Sr0.5Ca0.5Zr0.5Ti0.5O3/NaNbO3 on SrTiO3(001) by an ML model of a dielectric-dependent hybrid + spin-orbit coupling (remark: this method failed a lab check) → valence band offset ΔE_v (positive if lower in NaNbO3) -0.12 eV
SrxPb1−xSnO3 (x = 0.5)/NaNbxSb1−xO3 (x = 0.75) grown on SrTi0.75Ge0.25O3(001) by an ML model of a dielectric-dependent hybrid + spin-orbit coupling (remark: this method failed a lab check) → valence band offset ΔE_v (positive if lower in NaNb0.75Sb0.25O3) 1.00 eV
SrZrxTi1−xO3 (x = 0.5)/KNbO3 grown on Sr0.5Ca0.5HfO3(001) by an ML model of a dielectric-dependent hybrid + spin-orbit coupling (remark: this method failed a lab check) → valence band offset ΔE_v (positive if lower in KNbO3) -0.39 eV
β-Al0.25In0.5Ga1.25O3/β-(AlxGa1−x)2O3 (x = 0.375) grown on β-In2O3(−201) by an ML model of a dielectric-dependent hybrid + spin-orbit coupling (remark: this method failed a lab check) → valence band offset ΔE_v (positive if lower in β-Al0.75Ga1.25O3) 0.23 eV
Ba0.5Pb0.5SnO3/PbSnO3 on PrScO3(001) by an ML model of a dielectric-dependent hybrid + spin-orbit coupling (remark: this method failed a lab check) → valence band offset ΔE_v (positive if lower in PbSnO3) -0.47 eV
PbHfxTi1−xO3 (x = 0.5)/YLuO3 grown on La0.5Bi0.5In0.5Y0.5O3(001) by an ML model of a dielectric-dependent hybrid + spin-orbit coupling (remark: this method failed a lab check) → valence band offset ΔE_v (positive if lower in YLuO3) 0.44 eV
SrGeO3/SrTiO3 grown on SrSnO3(001) by an ML model of a dielectric-dependent hybrid + spin-orbit coupling (remark: this method failed a lab check) → valence band offset ΔE_v (positive if lower in SrTiO3) -0.06 eV
BaxCa1−xHfO3 (x = 0.5)/PbTiO3 grown on LaGaO3(001) by an ML model of a dielectric-dependent hybrid + spin-orbit coupling (remark: this method failed a lab check) → valence band offset ΔE_v (positive if lower in PbTiO3) -1.51 eV
SrxPb1−xSnO3 (x = 0.5)/PbSnO3 grown on SrHfO3(001) by an ML model of a dielectric-dependent hybrid + spin-orbit coupling (remark: this method failed a lab check) → valence band offset ΔE_v (positive if lower in PbSnO3) -0.12 eV
PbSnxTi1−xO3 (x = 0.5)/KNbO3 grown on GdScO3(001) by an ML model of a dielectric-dependent hybrid + spin-orbit coupling (remark: this method failed a lab check) → valence band offset ΔE_v (positive if lower in KNbO3) 0.72 eV
LaScO3/PbTiO3 on YGaO3(001) by an ML model of a dielectric-dependent hybrid + spin-orbit coupling (remark: this method failed a lab check) → valence band offset ΔE_v (positive if lower in PbTiO3) -1.11 eV
BaxSr1−xZrO3 (x = 0.5)/PbZrO3 grown on PbZr0.75Sn0.25O3(001) by an ML model of a dielectric-dependent hybrid + spin-orbit coupling (remark: this method failed a lab check) → valence band offset ΔE_v (positive if lower in PbZrO3) -1.19 eV
PbZrxTi1−xO3 (x = 0.25)/SrSnO3 grown on PbHfO3(001) by an ML model of a dielectric-dependent hybrid + spin-orbit coupling (remark: this method failed a lab check) → valence band offset ΔE_v (positive if lower in SrSnO3) 1.55 eV
LaGaxIn1−xO3 (x = 0.75)/Sr0.5Pb0.5Sn0.5Ge0.5O3 grown on SrTiO3(001) by an ML model of a dielectric-dependent hybrid + spin-orbit coupling (remark: this method failed a lab check) → valence band offset ΔE_v (positive if lower in Sr0.5Pb0.5Sn0.5Ge0.5O3) -0.56 eV
LaYO3/KSbO3 grown on KTa0.25Nb0.75O3(001) by an ML model of a dielectric-dependent hybrid + spin-orbit coupling (remark: this method failed a lab check) → valence band offset ΔE_v (positive if lower in KSbO3) 0.29 eV
La0.5Y0.5Al0.5In0.5O3/Ba0.5Sr0.5Zr0.75Sn0.25O3 on KNbO3(001) by an ML model of a dielectric-dependent hybrid + spin-orbit coupling (remark: this method failed a lab check) → valence band offset ΔE_v (positive if lower in Ba0.5Sr0.5Zr0.75Sn0.25O3) 0.38 eV
BaxCa1−xTiO3 (x = 0.5)/KNbO3 grown on Ba0.5Ca0.5TiO3(001) by an ML model of a dielectric-dependent hybrid + spin-orbit coupling (remark: this method failed a lab check) → valence band offset ΔE_v (positive if lower in KNbO3) 0.19 eV
CaHfO3/YScO3 on K0.5Na0.5NbO3(001) by an ML model of a dielectric-dependent hybrid + spin-orbit coupling (remark: this method failed a lab check) → valence band offset ΔE_v (positive if lower in YScO3) -0.54 eV
β-AlGaO3/β-AlxIn1−xGaO3 (x = 0.75) grown on β-Al0.75Ga1.25O3(010) by an ML model of a dielectric-dependent hybrid + spin-orbit coupling (remark: this method failed a lab check) → valence band offset ΔE_v (positive if lower in β-Al0.75In0.25GaO3) -0.05 eV
β-Al0.25In0.25Ga1.5O3/β-Al1.5Ga0.5O3 on β-Ga2O3(−201) by an ML model of a dielectric-dependent hybrid + spin-orbit coupling (remark: this method failed a lab check) → valence band offset ΔE_v (positive if lower in β-Al1.5Ga0.5O3) 0.49 eV
PbZrxGe1−xO3 (x = 0.25)/LaAlxGa1−xO3 (x = 0.5) grown on SrSnO3(001) by an ML model of a dielectric-dependent hybrid + spin-orbit coupling (remark: this method failed a lab check) → valence band offset ΔE_v (positive if lower in LaAl0.5Ga0.5O3) 0.68 eV
SrHfO3/NaNbO3 grown on SrTiO3(001) by an ML model of a dielectric-dependent hybrid + spin-orbit coupling (remark: this method failed a lab check) → valence band offset ΔE_v (positive if lower in NaNbO3) -0.26 eV
β-(AlxIn1−x)2O3 (x = 0.75)/β-AlInxGa1−xO3 (x = 0.5) grown on β-Ga2O3(−201) by an ML model of a dielectric-dependent hybrid + spin-orbit coupling (remark: this method failed a lab check) → valence band offset ΔE_v (positive if lower in β-AlIn0.5Ga0.5O3) -0.29 eV
SrZrO3/LaInO3 on La0.5Bi0.5LuO3(001) by an ML model of a dielectric-dependent hybrid + spin-orbit coupling (remark: this method failed a lab check) → valence band offset ΔE_v (positive if lower in LaInO3) -0.59 eV
BaxSr1−xTiO3 (x = 0.5)/NaTaxNb1−xO3 (x = 0.75) grown on SrTiO3(001) by an ML model of a dielectric-dependent hybrid + spin-orbit coupling (remark: this method failed a lab check) → valence band offset ΔE_v (positive if lower in NaTa0.75Nb0.25O3) 0.58 eV
β-AlIn0.25Ga0.75O3/β-Ga2O3 on β-Al0.5Ga1.5O3(−201) by an ML model of a dielectric-dependent hybrid + spin-orbit coupling (remark: this method failed a lab check) → valence band offset ΔE_v (positive if lower in β-Ga2O3) -0.02 eV
SrHfO3/K0.5Na0.5Ta0.25Nb0.75O3 on LaScO3(001) by an ML model of a dielectric-dependent hybrid + spin-orbit coupling (remark: this method failed a lab check) → valence band offset ΔE_v (positive if lower in K0.5Na0.5Ta0.25Nb0.75O3) -0.60 eV
CaxPb1−xHfO3 (x = 0.5)/KTaxSb1−xO3 (x = 0.5) grown on CaTiO3(001) by an ML model of a dielectric-dependent hybrid + spin-orbit coupling (remark: this method failed a lab check) → valence band offset ΔE_v (positive if lower in KTa0.5Sb0.5O3) 1.87 eV
KTaxSb1−xO3 (x = 0.5)/PbSnO3 grown on SrHf0.5Ge0.5O3(001) by an ML model of a dielectric-dependent hybrid + spin-orbit coupling (remark: this method failed a lab check) → valence band offset ΔE_v (positive if lower in PbSnO3) -1.00 eV
BaSnO3/LaxY1−xScO3 (x = 0.5) grown on LaScO3(001) by an ML model of a dielectric-dependent hybrid + spin-orbit coupling (remark: this method failed a lab check) → valence band offset ΔE_v (positive if lower in La0.5Y0.5ScO3) -0.62 eV
β-Al1.25In0.25Ga0.5O3/β-AlInxGa1−xO3 (x = 0.5) grown on β-Al0.25Ga1.75O3(001) by an ML model of a dielectric-dependent hybrid + spin-orbit coupling (remark: this method failed a lab check) → valence band offset ΔE_v (positive if lower in β-AlIn0.5Ga0.5O3) -0.29 eV
β-(AlxGa1−x)2O3 (x = 0.25)/β-AlInxGa1−xO3 (x = 0.5) grown on β-Al0.75Ga1.25O3(001) by an ML model of a dielectric-dependent hybrid + spin-orbit coupling (remark: this method failed a lab check) → valence band offset ΔE_v (positive if lower in β-AlIn0.5Ga0.5O3) -0.13 eV